Calculated results with some random noise added

According to approximate HSE06, a complex of Nb replacing a Hf atom and an Y_Hf substitution in baddeleyite-type HfO2 has a complex binding energy for total charge +1 of -0.11 eV.